| formula | symmetry | case | method | result |
|---|---|---|---|---|
| Cr3SbIr4 | Cmmm | - | ML-DFT (r2SCAN) | Curie–Weiss θ -776 K |
| Cd2 Hg1 Se4 Zn1 | I-42m, #121 | for T = 300 K | ML-r²SCAN+rVV10 | coherence contribution to lattice thermal conductivity in percent 8 |